Output of a DFT surrogate for materials that may not exist (not simulated directly)

VTi2GeSi5 (Cmcm) by ML-DFT (r2SCAN) => shear modulus 125 GPa
PmHfSbO6 (P312) by ML-DFT (r2SCAN) => electronic permittivity by r2SCAN 3.83
Rb2CaP4O12 (I-4) by ML-PBE0 => formation energy -2.49 eV per atom
NaAlAs2O7 (P-1) by ML-DFT (r2SCAN) => predicted band gap 4.08 eV
PtGe on c-BN(110) by ML-DFT (r2SCAN) => interface energy 3.85 J/m²
CuGeSi2 (P21/m), Si migration by the vacancy mechanism, path: the easiest by ML-r²SCAN on a learned potential's paths => migration barrier 0.47 eV
a-FeTaLa (atomic ratio Fe:Ta:La = 56:33:11) by ML-DFT (r2SCAN) (remark: a learned potential made the glass) => formation energy 0.20 eV/atom
film of Cmcm ZrTe5(010) on Fm-3m CaS(100) by ML-r²SCAN+rVV10 (remark: this method failed a lab check) => work of separation 0.28 J/m²